Estimated by a model fitted to DFT

formula & theory & remark & result \\
\hline
fluorite CaF2(110) on top of monoclinic Sr2B2O5(001) & surrogate r2SCAN+rVV10 & - & interface separation energy 1.6 J m-2 \\
B20 PdGa(100) on top of cubic MgAg(110) & surrogate r2SCAN+rVV10 & - & interface separation energy 2.3 J m-2 \\
cubic HoTl(111) on top of orthorhombic P(010) & surrogate r2SCAN+rVV10 & this method failed a lab check: work of separation & interface separation energy 1.8 J m-2 \\
trigonal Ti2O(01-11) on top of tetragonal Mo3B2(100) & surrogate r2SCAN+rVV10 & - & interface separation energy 4.1 J m-2 \\
cubic ZrRh3(100) on top of L12 NbIr3(111) & surrogate r2SCAN+rVV10 & - & interface separation energy 4.8 J m-2 \\
Fd-3m Ti2C(100) on I41/amd Sn(100) & surrogate r2SCAN+rVV10 & - & interface separation energy 2.4 J m-2 \\
cubic HfC(100) on top of tetragonal Ba3In2O6(001) & surrogate r2SCAN+rVV10 & this method failed a lab check: work of separation & interface separation energy 1 J m-2 \\
cubic LaRh2(110) on top of hexagonal MgB2(10-11) & surrogate r2SCAN+rVV10 & - & interface separation energy 3.1 J m-2 \\
hexagonal Pd2Ge(11-21) on top of rhombohedral CaPdF6(01-12) & surrogate r2SCAN+rVV10 & this method failed a lab check: work of separation & interface separation energy 1.1 J m-2 \\
trigonal V6C5(0001) on top of delafossite PtCoO2(0001) & surrogate r2SCAN+rVV10 & - & interface separation energy 6.7 J m-2 \\
Ba(110) on TiAl-ended Ti3AlC(001) (antiperovskite structure) & surrogate r2SCAN+rVV10 & this method has passed no lab check, and failed one on pairs that react & work of interfacial separation per unit area 1.4 J m-2 \\
Al3Sc(111) coating on BaO(110) & surrogate r2SCAN+rVV10 & this method failed a lab check: a work of adhesion's change between two substrates & work of interfacial separation per unit area 1.3 J m-2 \\
rhombohedral RbLaSe2(10-14) on top of orthorhombic PtO2(010) & surrogate r2SCAN+rVV10 & - & interface separation energy 1.3 J m-2 \\
tetragonal MnIr(112) on top of tetragonal Nb4O5(100) & surrogate r2SCAN+rVV10 & - & interface separation energy 3.6 J m-2 \\
cubic TiC(100) on top of rock-salt LiH(100) & surrogate r2SCAN+rVV10 & this method failed a lab check: work of separation & interface separation energy 0.8 J m-2 \\
rhombohedral Ni3S2(21-31) on top of tetragonal Ta2Ni(101) & surrogate r2SCAN+rVV10 & - & interface separation energy 3.7 J m-2 \\
P-3m1 Ti2O(10-10) on I4122 CdAs2(110) & surrogate r2SCAN+rVV10 & this method failed a lab check: work of separation & interface separation energy 2.9 J m-2 \\
bcc Mo(110) on top of C15 YPt2(110) & surrogate r2SCAN+rVV10 & - & interface separation energy 4.1 J m-2 \\
trigonal HfSe2(0001) on top of rhombohedral Ca2Pt3O8(0001) & surrogate r2SCAN+rVV10 & - & interface separation energy 0.6 J m-2 \\
Nb(110) coating on quartz-type GeO2(0001) & surrogate r2SCAN+rVV10 & this method failed a lab check: a work of adhesion's change between two substrates & work of interfacial separation per unit area 2.1 J m-2 \\
P6/mmm YB2(10-11) on Pnma Sr2Si(001) & surrogate r2SCAN+rVV10 & this method failed a lab check: work of separation & interface separation energy 1.3 J m-2 \\
cubic KMgF3(100) on top of perovskite PrScO3(001) & surrogate r2SCAN+rVV10 & - & interface separation energy 1.2 J m-2 \\
hexagonal Nb3Te4(10-10) on top of tetragonal Nb5Te4(100) & surrogate r2SCAN+rVV10 & - & interface separation energy 1.2 J m-2 \\
cubic ScAl3(110) on top of pyrite-type RuSe2(100) & surrogate r2SCAN+rVV10 & this method failed a lab check: work of separation & interface separation energy 1.9 J m-2 \\
hexagonal LaZn5(0001) on top of cubic RbCl(100) & surrogate r2SCAN+rVV10 & this method failed a lab check: work of separation & interface separation energy 0.5 J m-2 \\
Pm-3m AuZn(111) on Pm-3m TiTc(110) & surrogate r2SCAN+rVV10 & - & interface separation energy 3.5 J m-2 \\
tetragonal CuAu(001) on top of orthorhombic NiSi(001) & surrogate r2SCAN+rVV10 & - & interface separation energy 3.7 J m-2 \\
fcc Au(100) on top of A15 Nb3Te(100) & surrogate r2SCAN+rVV10 & - & interface separation energy 3.3 J m-2 \\
bcc Na(111) on top of tetragonal CoPt(101) & surrogate r2SCAN+rVV10 & - & interface separation energy 1.8 J m-2 \\
Fm-3m Pd(111) on I-42d AgAlSe2(110) & surrogate r2SCAN+rVV10 & this method failed a lab check: work of separation & interface separation energy 1.8 J m-2 \\
hexagonal Ba4Ta2O9(10-12) on top of tetragonal InGaSb2(001) [zincblende (100)] & surrogate r2SCAN+rVV10 & - & interface separation energy 0.8 J m-2 \\
cubic Pd16S7(110) on top of hexagonal NaO(10-10) & surrogate r2SCAN+rVV10 & this method failed a lab check: work of separation & interface separation energy 1.4 J m-2 \\